| Formula | Space group | System | Functional | Remark | Result |
|---|---|---|---|---|---|
| cubic GaP (110)/cubic CdS (110) interface | - | - | ML-r²SCAN+rVV10 with HSE06 band edges | - | valence offset (film less substrate) 1.0 eV |
| SSe₃Zn₄ | R3m, No. 160 | F_S center, Δμ at the growth limit of lowest defect ΔHf | ML-r²SCAN with HSE06 band edges | further charges may be stable | formation energy with Fermi level in mid gap 1.0 eV |
| LiBa2InS4 | P21/m | at 300 K | ML-r²SCAN+rVV10 | - | isotopically pure lattice thermal conductivity 1.1 W/(m K) |
| SnF₄ in bilayer form | - | - | ML-r²SCAN+rVV10 | this method failed a lab check | work of separation 0.47 J/m² |